Machine-learning estimates for known or invented materials (not simulated directly).

- Cu6Te (space group R-3): ML-DFT (r2SCAN) electron-phonon resistivity at 300 K 16.3 μΩ-cm
- ErLuCu2S4 (space group P21/c): ML-r²SCAN+rVV10 r2SCAN-BTE orientationally averaged lattice thermal conductivity at 300 K in the isotopically pure limit 1.63 W m-1 K-1
- Fm-3m vanadium nitride (100)/P63/m silicon nitride (10-10): ML-r²SCAN+rVV10 (remark: this method failed a lab check) W_sep 2.07 J/m²
- Au2Ag3 (space group P-3m1): ML-DFT (r2SCAN) plasma frequency 8.07 eV
- Mg2Be3Cu3O8 (space group P-3): ML-r²SCAN+U electron effective mass m* 6.9 m_e
- LaRhPdSbAs (space group P4/nmm): ML-DFT (r2SCAN) incompressibility 119 GPa
- Ru2CoIr3 (space group I41md), neutral Co monovacancy, under cobalt-rich conditions: ML-DFT (r2SCAN) defect formation energy 2.07 eV
- V5Ge3 (space group I4/mcm), (100) slab: ML-DFT (PBEsol) WF 3.84 eV
- Fd-3m zinc gallate (100)/R-3m KLaO2(0001), coincidence cell 2: ML-r²SCAN+rVV10 (remark: this method failed a lab check) W_sep 1.14 J/m²
- Sc2GaAlC (space group P4/mmm), (101) slab: ML-RPBE ΔE_S (RPBE) -2.66 eV
- P63/mmc Pt2B(0001) on P41212 TeO2(101): ML-r²SCAN+rVV10 (remark: this method failed a lab check) W_sep 1.19 J/m²
- Rb2SbIn7 (space group P-4m2): ML-DFT (r2SCAN) estimated energy gap 0.00 eV
- CdSe0.3125S0.6875/Ga0.5625Al0.4375Sb interface, coherently strained to (110)-oriented InAs: ML-HSE06 + spin-orbit coupling (remark: this method failed a lab check) band offset VBM(CdS0.6875Se0.3125) − VBM(Al0.4375Ga0.5625Sb) -1.66 eV
- amorphous Ti64Ge33B3 oxide: ML-r²SCAN+rVV10 (remark: a learned potential made the glass) formation energy per atom -2.73 eV atom⁻¹
- amorphous La73Se18Bi9 oxide: ML-DFT (r2SCAN) (remark: a learned potential made the glass) low-frequency dielectric constant 21.8
- Pr3Cu4Sn4 (space group Immm), (011) slab: ML-RPBE ΔE_C (RPBE) 3.37 eV
- MnSb2P (space group R3): ML-DFT (r2SCAN) plasma frequency 2.33 eV
- K4ZnSb2 (space group P31c), temperature: 300: ML-r²SCAN+rVV10 r2SCAN-BTE orientationally averaged lattice thermal conductivity at 300 K in the isotopically pure limit 0.73 W m-1 K-1
- MgV2Se4 (space group C2/m), (130) slab, from the bulk band edges: ML-r²SCAN+rVV10 ionization energy 5.14 eV
- TiCl3 homobilayer (parent space group 151): ML-r²SCAN+rVV10 (remark: this method failed a lab check) work of separation W_sep 0.187 J/m²
- Au(111) on ZnWO4(010) (wolframite structure): ML-r²SCAN+rVV10 (remark: this method failed a lab check) W_sep 0.60 J/m²
- non-crystalline SiO2-ZrO2-Al2O3 (molar ratio 88.2:9.2:2.6): ML-r²SCAN with HSE06's shift (remark: a learned potential made the glass; this method failed a lab check) estimated optical band gap (Tauc) 6.14 eV
- non-crystalline Ti0.6Ca0.24Al0.16O0.7N0.65: ML-r²SCAN with HSE06's shift (remark: a learned potential made the glass; this method failed a lab check) estimated optical band gap (Tauc) 3.23 eV
- Ba2HfCu3O8 (space group P-1): ML-DFT (PBEsol) incompressibility 97 GPa
- Pd2As–6H-SiC(0001) interface: ML-DFT (r2SCAN) interface energy E_int 1.04 J/m²
- Ta3Cu6O7F17 (space group P-4m2): ML-r²SCAN, quasi-harmonic to first order average linear CTE at 300 K (r2SCAN) 9.6 ppm/K
- amorphous Co50Si31Al19 oxynitride with 31% N: ML-r²SCAN+rVV10 (remark: a learned potential made the glass) E 123 GPa
- film of P63/mmc niobium diselenide (0001) on P-6m2 gallium selenide (0001): ML-r²SCAN+rVV10 with HSE06 band edges (remark: this method failed a lab check) Schottky barrier height for electrons 1.75 eV
- Ta3Se4 (space group C2/m): ML-DFT (r2SCAN) electron-phonon resistivity at 300 K 162 μΩ-cm
- film of Fm-3m silver(100) on R3m Sb2TeSe2(0001): ML-r²SCAN+rVV10 with HSE06 band edges (remark: this method failed a lab check) Schottky barrier height for electrons -0.30 eV
- film of Fm-3m scandium monoselenide (100) on P4/nmm tungsten trioxide (001): ML-r²SCAN+rVV10 with HSE06 band edges (remark: this method failed a lab check) Schottky barrier height for electrons -0.89 eV
- P63/mmc thulium(10-10)/I41/amd dimolybdenum nitride (001): ML-r²SCAN+rVV10 (remark: this method failed a lab check) W_sep 3.41 J/m²